These calculated values have been blurred a little, so none is exact

monoclinic HfO2 (P21/c), W on Hf's site next to a vacancy of Hf by approximate DFT-HSE06 (remark: W_Hf–v_Hf can rearrange into a lower defect) → transition level below conduction band (-2/-3) 2.29 eV